Estimates from a network trained on simulations for known or invented materials (not first-principles results)

We ran ML-r²SCAN on the (010) surface of Ge2PtF12 (Cm) and found that its ionization potential (IP) is 9.61 eV.